The following values are all machine-learning estimates of the named functional's results, rather than calculations or measurements. Some random noise has been added.

What does ML-DFT-HSE06 give for the attachment energy (one extra neutral interstitial joining a neutral cluster, positive if bound) of one O atom in an interstitial position added to a cluster of three In substituted next to a vacancy in diamond cubic Si (Fd-3m)? 1.6 eV.
Density functional theory with ML-DFT-HSE06 puts the pair binding energy for neutral defects (> 0 is attractive) for Cd on Ge's site next to H on Si's site in zinc-blende SiGe (F-43m, an ordered alloy) at about 2.0 eV.
In ML-DFT-HSE06, the binding energy E_b for neutral pair from neutral constituents (energy released on pairing) associated with the Se_{Si}–Y_{Si} center in silicon-I is 2.3 eV.
With exchange and correlation described by ML-DFT-HSE06, the incremental binding energy (separate cluster and interstitial minus the combined complex, all neutral) for interstitial Ti held at a vacant site bordered by one Sb in substitutional positions in diamond cubic silicon (Fd-3m, No. 227) is about 2.8 eV.
Next is one Ag atom in an interstitial position held at a dopant-vacancy complex of composition Zn4V in germanium (remark: all defects neutral), where ML-DFT-HSE06 puts the stepwise interstitial binding energy at 2.97 eV.
Going by ML-DFT-HSE06, the binding energy of the complex for neutral defects (energy cost of separating the pair) for hydrogen on the silicon site neighboring tin on the germanium site in zinc-blende SiGe (ordered arrangement of the alloy atoms) should be 0.65 eV.
As for the complex formed when an interstitial C atom joins a vacancy with three Te on neighbouring lattice sites in diamond cubic Si (Fd-3m), the interstitial detachment energy (cost of moving the added interstitial far from the cluster, all species neutral) with ML-DFT-HSE06 comes out at about 0.63 eV.
With the ML-DFT-HSE06 functional, the total binding energy (fully separated minus clustered, neutral charge states throughout) for a dopant-vacancy complex of composition S2C2V in diamond-cubic germanium (No. 227) works out to about 4.9 eV.
Question: For Fe on Si's site next to Sr on Si's site in zinc-blende SiGe (F-43m, an ordered alloy), what is the binding energy of the complex (energy cost of separating the pair) for neutral pair from neutral constituents in ML-DFT-HSE06? Answer: about 1.07 eV.
For the Mo interstitial added to a vacancy whose nearest neighbours include one Al in diamond-cubic germanium (remark: all defects neutral), the incremental interstitial binding energy expected from ML-DFT-HSE06 is 2.2 eV.
Within the ML-DFT-HSE06 approximation, the interstitial detachment energy (cost of moving the added interstitial far from the cluster, all species neutral) for Li at an interstitial site added to a vacancy with one Sn on neighbouring lattice sites in diamond-cubic germanium takes the value 1.3 eV.
The ML-DFT-HSE06 result for the capture energy (drop in energy on adding one neutral interstitial to the neutral cluster) of the vacancy-centred Be2V cluster in α-Ge with the Ag interstitial attached is 3.44 eV.
The ML-DFT-HSE06 value of the complex binding energy (neutral pair from neutral constituents, > 0 is attractive) for a barium-for-silicon substitution adjacent to a magnesium-for-silicon substitution in zinc-blende Si0.5Ge0.5 (an ordered alloy) is 0.59 eV.
The ML-DFT-HSE06 functional places the incremental binding energy (separate cluster and interstitial minus the combined complex, all neutral) for the Li interstitial attached to a single B4V defect in diamond-cubic Ge (Fd-3m) at about 1.8 eV.
